Estimates for ideal, clean interfaces

estimated r2SCAN+rVV10 predicts that a film of cubic ZnGa₂O₄ (100) on tetragonal Ba₂PbO₄ (001) has a work per unit area to separate the interface into two free surfaces of 1.59 J m-2.
estimated r2SCAN+rVV10 gives a film of rhombohedral LiPb (011̄2) on C15 YNi₂ (110) a work per unit area to separate the interface into two free surfaces of 2.02 J m-2.
estimated r2SCAN+rVV10 gives a film of monoclinic ZrS₃ (001) on cation-ordered rock-salt Li₃NbO₄ (110) a work per unit area to separate the interface into two free surfaces of 0.25 J m-2.
estimated r2SCAN+rVV10 gives a film of fcc Co (111) on cubic LaSb (100) a work per unit area to separate the interface into two free surfaces of 2.22 J m-2.
estimated r2SCAN+rVV10 gives I41/amd YSi2(103) on Im-3m Ta(111) a work per unit area to separate the interface into two free surfaces of 3.87 J m-2.
estimated r2SCAN+rVV10 predicts that a film of hexagonal TiB₂ (101̄2) on MAX-phase Ti₂AlN (0001) has a work per unit area to separate the interface into two free surfaces of 4.5 J m-2.
estimated r2SCAN+rVV10 gives P63/mmc Pt2Si3(0001) on R-3c CaCO3(0001) (remark: this method failed a lab check: work of separation) a work per unit area to separate the interface into two free surfaces of 0.84 J m-2.
estimated r2SCAN+rVV10 predicts that Fd-3m Ge(110) on Fm-3m K2PdCl6(110) has a work per unit area to separate the interface into two free surfaces of 1.19 J m-2.
estimated r2SCAN+rVV10 gives a film of rock-salt LaBi (100) on cubic Mg₂Sn (110) (remark: this method failed a lab check: work of separation) a work per unit area to separate the interface into two free surfaces of 1.1 J m-2.
estimated r2SCAN+rVV10 predicts that a film of tetragonal Ta₂Se (001) on monoclinic Pd₇Se₂ (001) has a work per unit area to separate the interface into two free surfaces of 1.1 J m-2.
estimated r2SCAN+rVV10 predicts that a film of cubic Fe (110) on cubic InAs (110) (remark: this method failed a lab check: work of separation) has a work per unit area to separate the interface into two free surfaces of 2.12 J m-2.
estimated r2SCAN+rVV10 predicts that Fm-3m TiC(100) on Fm-3m Ag(100) has a work per unit area to separate the interface into two free surfaces of 1.65 J m-2.
estimated r2SCAN+rVV10 predicts that a film of cubic HfRu (110) on cubic NiAl (110) has a work per unit area to separate the interface into two free surfaces of 3.99 J m-2.
estimated r2SCAN+rVV10 predicts that a film of marcasite-type NiSb₂ (010) on orthorhombic LaYO₃ (110) (remark: this method failed a lab check: work of separation) has a work per unit area to separate the interface into two free surfaces of 0.81 J m-2.
estimated r2SCAN+rVV10 predicts that a film of cubic Mo₃Ge (111) on cubic K₂PdCl₆ (111) (remark: this method failed a lab check: work of separation) has a work per unit area to separate the interface into two free surfaces of 2.3 J m-2.
estimated r2SCAN+rVV10 gives Sc (0001) on Re-terminated ReB₂ (0001) (remark: this method has passed no lab check, and failed one on pairs that react) a reversible work per unit area to separate the interface into two free surfaces of 4.47 J m-2.
estimated r2SCAN+rVV10 gives a film of orthorhombic ScSi (010) on cubic AcH₂ (111) a work per unit area to separate the interface into two free surfaces of 1.44 J m-2.
estimated r2SCAN+rVV10 predicts that a film of tetragonal CuAl₂ (211) on tetragonal NbPd₃ (112) has a work per unit area to separate the interface into two free surfaces of 3.56 J m-2.
estimated r2SCAN+rVV10 gives a film of tetragonal Pt₃Ge (101) on C15 YPt₂ (111) a work per unit area to separate the interface into two free surfaces of 4.17 J m-2.
estimated r2SCAN+rVV10 predicts that Fddd TiSi2(001) on P-3m1 CaMg2As2(10-11) (remark: this method failed a lab check: work of separation) has a work per unit area to separate the interface into two free surfaces of 1.16 J m-2.
estimated r2SCAN+rVV10 gives a film of rhombohedral LiPb (011̄2) on orthorhombic Sr₃GeO (001) (remark: this method failed a lab check: work of separation) a work per unit area to separate the interface into two free surfaces of 0.84 J m-2.
estimated r2SCAN+rVV10 gives a film of α2-Ti₃Al (101̄0) on cubic RbCaF₃ (100) (remark: this method failed a lab check: work of separation) a work per unit area to separate the interface into two free surfaces of 1.36 J m-2.
estimated r2SCAN+rVV10 predicts that a film of rhombohedral RbPrSe₂ (0001) on hexagonal Li₃As (0001) has a work per unit area to separate the interface into two free surfaces of 0.46 J m-2.
estimated r2SCAN+rVV10 gives a film of cubic BaNbO₃ (111) on hexagonal WSe₂ (0001) (remark: this method failed a lab check: work of separation) a work per unit area to separate the interface into two free surfaces of 1.46 J m-2.